Output of a DFT surrogate for known or invented materials (not simulated directly)

## amorphous Si₀.₅₄Al₀.₂₃Ge₀.₁₂Y₀.₁₁O₁.₈₃
ML-r2SCAN with HSE06's shift results
remark: a learned potential made the glass; this method failed a lab check
estimated Tauc gap: 5.98 eV

## amorphous Se₀.₃₉S₀.₂₃Sb₀.₂Te₀.₁₈
ML-r2SCAN with HSE06's shift results
remark: a learned potential made the glass; this method failed a lab check
estimated Tauc gap: 1.01 eV

## amorphous Si₀.₃₆Se₀.₃₅S₀.₂₉
ML-r2SCAN with HSE06's shift results
remark: a learned potential made the glass; this method failed a lab check
estimated Tauc gap: 2.82 eV

## amorphous As₀.₄₉Sb₀.₃₉Ge₀.₁₂
ML-r2SCAN with HSE06's shift results
remark: a learned potential made the glass; this method failed a lab check
estimated Tauc gap: 0.39 eV

## amorphous Si₀.₄₈B₀.₃₅P₀.₁₇O₁.₉₁
ML-r2SCAN with HSE06's shift results
remark: a learned potential made the glass; this method failed a lab check
estimated Tauc gap: 7.91 eV

## amorphous Te₀.₆₉Nb₀.₂₇Si₀.₀₄O₂.₁₃
ML-r2SCAN with HSE06's shift results
remark: a learned potential made the glass; this method failed a lab check
estimated Tauc gap: 3.60 eV

## amorphous Al₀.₅₆Hf₀.₃₉Ta₀.₀₅O₁.₇₄
ML-r2SCAN with HSE06's shift results
remark: a learned potential made the glass; this method failed a lab check
estimated Tauc gap: 5.40 eV

## amorphous Si₀.₆₅Mg₀.₂₂P₀.₁₃O₁.₈₅
ML-r2SCAN with HSE06's shift results
remark: a learned potential made the glass; this method failed a lab check
estimated Tauc gap: 6.84 eV

## amorphous tin aluminum oxynitride (Al/(Sn+Al) = 0.29, N/(N+O) = 0.5)
ML-r2SCAN with HSE06's shift results
remark: a learned potential made the glass; this method failed a lab check
estimated Tauc gap: 2.15 eV

## amorphous Nb₀.₇₉La₀.₁₅Si₀.₀₆O₂.₃₂
ML-r2SCAN with HSE06's shift results
remark: a learned potential made the glass; this method failed a lab check
estimated Tauc gap: 4.28 eV

## amorphous Al₀.₃₇B₀.₃₅Si₀.₂₈O₁.₆₄
ML-r2SCAN with HSE06's shift results
remark: a learned potential made the glass; this method failed a lab check
estimated Tauc gap: 6.87 eV

## amorphous Ni53Lu35Hf12 oxide
ML-r2SCAN with HSE06's shift results
remark: a learned potential made the glass; this method failed a lab check
estimated Tauc gap: 4.30 eV